{"compound": "Sr₂Nb₂O₇ (010) covered by CuAl₂ (211)", "method": "ML-r2SCAN+rVV10", "remark": "this method failed a lab check", "W_sep [J/m2]": 1.08}
{"compound": "Ti(0001) on Ta2Si(101) (CuAl2 structure)", "method": "ML-r2SCAN+rVV10", "remark": "this method failed a lab check", "W_sep [J/m2]": 4.70}
{"compound": "K₅Zn₂CoMn₂O₁₀", "space_group": "P1, No. 1", "method": "ML-r2SCAN+U", "predicted energy gap [eV]": 1.61}
{"compound": "YHf₂Al₂IrOs₂", "space_group": "F4̄3m, No. 216", "method": "ML-r2SCANh", "E_f [eV atom⁻¹]": -0.70}
{"compound": "Li₆Ti₂Nb₄Bi₁₂Te₁₁", "space_group": "Pmmm, No. 47", "method": "ML-HSE06", "predicted energy gap [eV]": 0.00}
{"compound": "Y₃PdN(131) slab", "space_group": "Cmcm, No. 63", "method": "ML-r2SCAN", "ΔE_H* (r2SCAN) [eV]": -1.16}
{"compound": "ZnO/In0.1875Al0.125Ga0.6875N on GaN(0001)", "method": "ML-HSE06 + spin-orbit coupling", "remark": "this method failed a lab check", "ΔEc (In₀.₁₈₇₅Al₀.₁₂₅Ga₀.₆₈₇₅N relative to ZnO) [eV]": -0.01}
{"compound": "BaCrO₃(SeO₃)", "space_group": "P2₁/c, No. 14", "system": "calculated at 300 K", "method": "ML-r2SCAN", "lattice thermal conductivity κl in the absence of isotopic disorder [W/(m·K)]": 1.27}
{"compound": "Im-3m Li(111) on P21/c ZrO2(11-1), fit 2", "method": "ML-r2SCAN+rVV10 with HSE06 band edges", "remark": "this method failed a lab check", "electron Schottky barrier [eV]": 0.53}
{"compound": "Zn2AuF5", "space_group": "Cmcm", "method": "ML-r2SCAN", "ε(0)": 7.7}
{"compound": "amorphous Al70Hf16Si9Zr5 oxynitride with 9% N", "method": "ML-r2SCAN with HSE06's shift", "remark": "a learned potential made the glass; this method failed a lab check", "predicted Eg (Tauc) [eV]": 5.09}
{"compound": "SrTiN₂ (001) covered by Sb₂Se₃ (100)", "method": "ML-r2SCAN+rVV10", "remark": "this method failed a lab check", "W_sep [J/m2]": 0.42}